Properties predicted by machine learning for possibly hypothetical materials (not first-principles results):

| Crystal | Space group | Case | Theory | Remark | Result |
|---|---|---|---|---|---|
| Al₂YZn₂(112) slab | No. 139 | - | ML-RPBE | - | adsorption energy of CH3 by RPBE 0.64 eV |
| Zn4TeSe3 | Pmm2 | Zn on Se's site | ML-DD-RSH-CAM | further charges may be stable | transition level above valence band (+1/0) 1.47 eV |